# Neural-network predictions for known or invented materials

Q: What does ML-DFT-r2SCAN give for HgTi5Ge2 (No. 140)?
A: The Poisson's ratio σ is 0.27.

Q: What does ML-r²SCAN+rVV10 give for AuSrN2 (No. 62)?
A: The minimum plasma energy ħω_p is 1.6 eV.

Q: What does ML-DFT-r2SCAN give for AlGe2 (P-3)?
A: The atomization energy per atom is 3.8 eV/atom.

Task: estimate the ML-DFT-r2SCAN result for W2Rh2Ir10CuNb9 (No. 59).
Answer: V/N 15 Å^3/atom

Q: What does ML-r²SCAN+rVV10 and r²SCAN give for ZnCaBaSbAs (No. 36)?
A: The maximum longitudinal g coefficient is 47 mV m/N.

Task: estimate the ML-r²SCAN+U result for Rb2PuF7 (C2/c).
Answer: site magnetic moment (max.) 2.7 μB

Q: What does ML-DFT-r2SCAN give for InV4ScO13 (No. 1) (300 K)?
A: The polycrystalline lattice thermal conductivity (100 nm grain size) is 1.5 W/m-K.

Task: estimate the ML-r²SCAN shifted to the HSE06 gap result for WAgKO4 (No. 159).
Answer: n(E ⊥ c) at 589 nm 1.8

Q: What does ML-r²SCAN+rVV10 with HSE06 band edges give for a ZnO (10-10)/AgGaTe2 (101) heterostructure, fit 2?
A: The band offset CBM(ZnO) − CBM(AgGaTe2) is -0.4 eV.

Task: estimate the ML-r²SCAN+rVV10 result for a film of Ti (0001) on In6S7 (001).
Answer: interface dipole -0.1 eV

Task: estimate the ML-r²SCAN+rVV10 and r²SCAN result for Ag2ZnSnSe2S2 (P213).
Answer: maximum longitudinal g coefficient 65 mV m/N

Q: What does ML-DFT-r2SCAN give for LaY2InO (P1)?
A: The phonon free energy at 100 K is 23 meV per atom.

Task: estimate the ML-DFT-r2SCAN result for gallium antimonate (GaSbO4) (No. 60) (300 K).
Answer: frequency at which the normalised accumulated lattice thermal conductivity reaches 90% 219 cm⁻¹

Task: estimate the ML-DFT-r2SCAN result for Sc5Y3O12 (No. 230).
Answer: electron Fröhlich coupling constant 2.9

Task: estimate the ML-r²SCAN+rVV10 result for C3H5RbN2S5 (No. 58).
Answer: CB1–CB2 separation 0.0 eV

Q: What does ML-DFT-r2SCAN give for Hf12Ge8N5 (No. 221)?
A: The colour parameter L* is 76.